ML estimates for real and hypothetical materials (not simulated directly)

## Pm-3m KMgF3(100) on R-3m CuAlO2(01-12)
ML-r2SCAN+rVV10 results
remark: this method failed a lab check
work of interfacial separation: 1.03 J/m^2

## NdS2 (100) (P21/c) on Ti5Al2C3 (0001) (R-3m)
ML-r2SCAN+rVV10 results
remark: this method failed a lab check
work of interfacial separation: 2.98 J/m^2

## I4/mmm Ca4Sb2O(001) on F-43m GaN(100)
ML-r2SCAN+rVV10 results
remark: this method failed a lab check
work of interfacial separation: 2.33 J/m^2

## P63/mcm Hf5Ge3(10-10) on I4/m Zr5Te4(110)
ML-r2SCAN+rVV10 results
remark: this method failed a lab check
work of interfacial separation: 2.11 J/m^2

## C2/m In2Si2O7(110) on Pnma GeSe(100), fit 2
ML-r2SCAN+rVV10 results
remark: this method failed a lab check
work of interfacial separation: 0.50 J/m^2

## IrO2 (100) (P42/mnm) on YInO3 (11-20) (P63cm)
ML-r2SCAN+rVV10 results
remark: this method failed a lab check
work of interfacial separation: 1.71 J/m^2

## Hf3AlN (001) (Cmcm) on Cu (100) (Fm-3m), lattice match 4
ML-r2SCAN+rVV10 results
remark: this method failed a lab check
work of interfacial separation: 3.36 J/m^2

## BaNb4O6 (001) (P4/mmm) on AuSn4 (010) (Ccce)
ML-r2SCAN+rVV10 results
remark: this method failed a lab check
work of interfacial separation: 0.90 J/m^2

## NbP (001) (I41md) on Bi2Ti4O11 (20-1) (C2/c), lattice match 2
ML-r2SCAN+rVV10 results
remark: this method failed a lab check
work of interfacial separation: 2.50 J/m^2

## NbB2 (10-11) (P6/mmm) on GeTe (11-20) (R3m)
ML-r2SCAN+rVV10 results
remark: this method failed a lab check
work of interfacial separation: 1.21 J/m^2

## SiO2 (100) (I-42d) on Ba2OTe (001) (P4/nmm)
ML-r2SCAN+rVV10 results
remark: this method failed a lab check
work of interfacial separation: 1.17 J/m^2

## I41/amd TiO2(112) on Cmc21 Si2N2O(100)
ML-r2SCAN+rVV10 results
remark: this method failed a lab check
work of interfacial separation: 3.06 J/m^2